Machine-learning estimates, not calculations

Q: What does ML-estimated r²SCAN+rVV10 give for a film of Pd(111) on ZnGa$_2$O$_4$(001) (remark: this method failed a lab check: a work of adhesion's change between two substrates)?
A: The work of separation is 1.4 J/m2.

Q: What does ML-estimated r²SCAN+rVV10 give for YRh$_2$(110) (Fd$\bar{3}$m) grown on TaB(010) (Cmcm)?
A: The work of separation is 4.95 J/m2.

Task: estimate the ML-estimated r²SCAN+rVV10 result for TiH$_2$(101) (I4/mmm) grown on AlSb(100) (F$\bar{4}$3m) (remark: this method failed a lab check: work of separation).
Answer: work of separation 1.09 J/m2

Q: What does ML-estimated r²SCAN+rVV10 give for Cmcm FeAl6(100) on P42/mnm IrO2(100)?
A: The work of separation is 4.68 J/m2.